{"formula": "Pt₃₁Mo", "sg": "I4/mmm, tetragonal", "xc": "ML-r2SCAN", "magnitude of the spin polarisation P at the Fermi energy [%]": 5}